This document contains no calculations or measurements, only machine-learned estimates of what each named method would give. Some random noise has been added.

For the GdSi2/Si(110) interface with the Zr_i defect (remark: an idealized interface), surrogate r2SCAN gives the dopant segregation energy as -2.8 eV.
The surrogate r2SCAN value of the solute segregation energy (energy with the dopant at its preferred interface site less that with it in the semiconductor) for the N-on-Si substitution at the boundary between Si(111) and a film of Mo3Si (A15) (remark: an idealized interface) is about -2.15 eV.
With exchange and correlation described by surrogate r2SCAN, the interfacial segregation energy (energy at the preferred interface site, taking the semiconductor interior as zero) for the Te-on-Si substitution in the interfacial region of NbGe2 (CrSi2 type)/Si(111) (remark: an idealized interface) is -2.6 eV.
Here the segregation energy for Ga at a site normally held by Si at the buried interface of LaIr5-covered Si(111) (remark: an idealized interface) is given by surrogate r2SCAN as -0.79 eV.
The short answer is that the surrogate r2SCAN interfacial segregation energy for an extra Ru atom between lattice sites at the interface of PtGe2 on Si(001) (remark: an idealized interface) is -2.1 eV.
For the best-site segregation energy of the Hf_i defect where NiSi2 (fluorite type) meets Si(110) (remark: an idealized interface), surrogate r2SCAN yields about -2.7 eV.
Result for one Pd atom in an interstitial position at the Ge(001) face beneath a layer of Lu5Si3 (remark: an idealized interface), surrogate r2SCAN level, interfacial dopant segregation energy: -2.14 eV.
